Within ML-r2SCAN, SiO₂/HfO₂ (amorphous, oxide dipole layer with Pd/Be = 75/25) (remark: a learned potential made the glass; this method failed a lab check; the HfO2 is largely crystalline) is found to have a threshold voltage shift ΔV_th of -0.286 V.
SiO₂/HfO₂ (amorphous, oxide dipole layer with Nb/Ti = 75/25) was studied in ML-r2SCAN (remark: a learned potential made the glass; this method failed a lab check; the HfO2 is largely crystalline), where its threshold voltage shift ΔV_th equals -0.199 V.
Within ML-r2SCAN, SiO₂/HfO₂ (amorphous, oxide dipole layer with Cs/Li = 75/25) (remark: a learned potential made the glass; this method failed a lab check; the HfO2 is largely crystalline) is found to have a threshold voltage shift ΔV_th of -2.052 V.
Within ML-r2SCAN, SiO₂/HfO₂ (amorphous, oxide dipole layer with Nd/Sr = 75/25) (remark: a learned potential made the glass; this method failed a lab check; the HfO2 is largely crystalline) is found to have a threshold voltage shift ΔV_th of -0.774 V.
Within ML-r2SCAN, SiO₂/HfO₂ (amorphous, oxide dipole layer with Ta/Y = 50/50) (remark: a learned potential made the glass; this method failed a lab check; the HfO2 is largely crystalline) is found to have a threshold voltage shift ΔV_th of -0.194 V.
SiO₂/HfO₂ (amorphous, oxide dipole layer with La/Ti = 75/25) was studied in ML-r2SCAN (remark: a learned potential made the glass; this method failed a lab check; the HfO2 is largely crystalline), where its threshold voltage shift ΔV_th equals -0.496 V.
SiO₂/HfO₂ (amorphous, oxide dipole layer with Pb/Ba = 75/25) was studied in ML-r2SCAN (remark: a learned potential made the glass; this method failed a lab check; the HfO2 is largely crystalline), where its threshold voltage shift ΔV_th equals -1.106 V.
SiO₂/HfO₂ (amorphous, oxide dipole layer with Ti/P = 75/25) was studied in ML-r2SCAN (remark: a learned potential made the glass; this method failed a lab check; the HfO2 is largely crystalline), where its threshold voltage shift ΔV_th equals -0.207 V.